Neural-network predictions for known or invented materials.

Crystal	Symmetry	Functional	Remark	Result
LuIr$_{2}$(100) on an InP(110) substrate	-	ML-r2SCAN+rVV10	this method failed a lab check	work per unit area to separate the interface into two free surfaces 2.6 J m⁻²
tetragonal Gd$_{2}$MoO$_{8}$Ti	I$\bar{4}$, tetragonal	ML-r2SCAN meta-GGA	-	CBM effective mass 4 m_e